# Estimates from a network trained on simulations for known or invented materials (not first-principles results)

ML-r2SCAN on a learned potential's paths predicts that calcium diffusion via vacancies in TaCaO4 (space group No. 2) (ion charge: 2, path: the easiest) has a migration energy barrier of 1.6 eV.

ML-r2SCAN+rVV10 gives Sr2Zn2Bi3 (space group C2/m) a G-modulus of 22 GPa.